Surrogate-model predictions

| compound | symmetry | system | method | remark | result |
|---|---|---|---|---|---|
| β-Ga2O3 | C2/m | Cu_i defect directly beside the Si-on-Ga substitution | ML-estimated HSE06 | - | binding energy (Fermi level at the host's own trapped hole's level) -1.96 eV |
| cuprite Cu2O | - | S on O's site next to a vacancy of Cu | ML-predicted HSE06 | - | binding energy (positive if they attract) (S_O(0) + v_Cu(-1) → S_O–v_Cu(-1)) 0.52 eV |
| rutile TiO2 | - | nearest-neighbour pair of the Si_Ti substitutional defect and a single Be atom replacing Ti | ML-predicted HSE06 | - | binding energy of the complex formed via Be_Ti(-2) + Si_Ti(0) → Be_Ti–Si_Ti(-2) 0.15 eV |
| cubic diamond (C) | - | complex of an interstitial Fe atom and a single Pt atom replacing C at nearest-neighbour separation | ML-predicted HSE06 | shallow levels aren't counted | +2/+1 charge-state transition energy above the VBM 0.44 eV |
| bixbyite In2O3 | Ia-3 | complex of Ge substituting for In and interstitial Cr | ML-HSE06 | - | binding energy (positive if they attract) (Ge_In(+1) + Cr_i(+3) → Ge_In–Cr_i(+4)) -0.71 eV |
| monoclinic ZrO2 | - | Y atom occupying a Zr site paired with a Li interstitial | ML-estimated HSE06 | shallow levels aren't counted | thermodynamic 0/-1 level above the valence band 5.2 eV |
| GaP | - | +2 state of Be_int, zinc-blende | ML-estimated r2SCAN | - | migration barrier 0.73 eV |
| 3C-SiC | - | Be on the Si site beside Al in place of one Si atom | ML-HSE06 | - | binding energy in the neutral charge state 0.19 eV |
| α-quartz SiO2 | - | first-neighbour pair formed by Fe substituting for Si and Ga at a site normally held by O | ML-HSE06 | - | binding energy for E_F pinned at mid-gap 2.33 eV |
| Y3Al5O12 | Ia-3d | Ta in interstitial configuration in charge state +2, garnet | surrogate r2SCAN | - | migration barrier 1.4 eV |
| CuAu-I ordered InGaAs2 | P-4m2 | complex of a single Al atom replacing Ga and the Co_i defect at nearest-neighbour separation, an ordered alloy | ML-HSE06 | - | stabilization energy of the pair in Al_Ga(0) + Co_i(+1) → Al_Ga–Co_i(+1) 0.05 eV |
| cubic InP | F-43m | complex of S replacing a P atom and interstitial O | ML-estimated HSE06 | - | binding energy when E_F lies at the valence band's top 0.14 eV |
| HfZrO4 | Pc | W on the Hf sublattice directly beside a single C atom replacing Zr, an ordered alloy | ML-estimated HSE06 | - | energy gain upon C_Zr(0) + W_Hf(+1) → C_Zr–W_Hf(+1) 0.84 eV |
| bulk 2H-WSe2 | - | 1NN complex of one Mo atom in place of a host W atom with S at a site normally held by Se | ML-predicted HSE06 | - | binding energy with pair and constituents neutral -0.07 eV |
| c-Si | - | Pt on a lattice site complexed with interstitial vanadium | ML-HSE06 hybrid DFT | - | binding energy (positive if they attract) (Fermi level at the valence band's top) 0.41 eV |
| wurtzite GaN | - | Cl substituting for N directly beside Ca on the Ga sublattice | estimated HSE06 | - | binding energy (positive if they attract) (Ca_Ga(-1) + Cl_N(+2) → Ca_Ga–Cl_N(+1)) 1.3 eV |
| TiN | Fm-3m | Na hopping via vacancies, rock-salt, on N's site, paired with a vacancy of N | surrogate r2SCAN | - | kinetic barrier to long-range diffusion 3.4 eV |
| wurtzite BeO | - | first-neighbour pair formed by B substituting for Be and the Cl-on-O substitution | ML-predicted HSE06 | - | binding energy (positive if they attract) (B_Be(+1) + Cl_O(+1) → B_Be–Cl_O(+2)) -0.37 eV |
| theta-Al2O3 | - | vacancy on the O sublattice and the I_O substitutional defect on neighbouring sites | ML-predicted HSE06 | - | binding energy of the +3 complex 0.09 eV |
| zircon-type HfSiO4 | - | P_O substitutional defect adjacent to one La atom in place of a host Hf atom | ML-predicted HSE06 | shallow levels aren't counted | transition level above valence band (+6/+4) 0.83 eV |
| rock-salt MgO | - | Al_Mg-Ti_Mg pair | ML-HSE06 | shallow levels aren't counted | ε(+1/0) − E_V 6.47 eV |
| wurtzite ZnO | - | Ti interstitial carrying total charge +2 | estimated r2SCAN | - | activation energy for migration 1.09 eV |
| CaF2 | Fm-3m | migration of interstitial Hf, fluorite-type, charge +4 | surrogate r2SCAN | - | kinetic barrier to long-range diffusion 3.06 eV |
| zinc-blende CdTe | - | Ga_Cd-Sc_Cd complex | ML-predicted HSE06 | - | binding energy (attraction positive) for Ga_Cd(+1) + Sc_Cd(+1) → Ga_Cd–Sc_Cd(+2) -0.21 eV |
| β-Si3N4 | - | B on Si's site next to interstitial K | surrogate HSE06 | - | binding energy for B_Si(-1) + K_i(-1) → B_Si–K_i(-2) -0.11 eV |
| zinc-blende GaAs | - | In at a site normally held by Ga immediately neighbouring a single Na atom replacing Ga | ML-HSE06 | - | binding energy with the Fermi level at the valence band's top 0.06 eV |
| bixbyite Sc2O3 | - | Hf on the Sc sublattice in the first coordination shell of one Co atom in an interstitial position | ML-predicted HSE06 | shallow levels aren't counted | 0/-1 ionization level above the VBM 5.21 eV |
| Y2O3 | - | interstitially diffusing P [-1], bixbyite | estimated HSE06 | - | diffusion barrier 1.5 eV |
| m-HfO2 | - | nearest-neighbor pair of an extra, interstitial H atom and substitutional Sn on the Hf sublattice | ML-predicted HSE06 | - | complex binding energy for total charge -3 -0.14 eV |
| 2H-WS2 | P63/mmc | La_W-N_i complex | ML-HSE06 | - | neutral-state association energy 1.44 eV |
| InGaZnO4 | P2/m | complex of Fe on the Zn site and Sn at an In site, an ordered alloy | estimated HSE06 | - | fixed-charge binding energy (q = +2) -0.36 eV |
| YF3 | Pnma | interstitially diffusing As carrying total charge +3, orthorhombic | ML-predicted HSE06 | - | diffusion barrier 1.7 eV |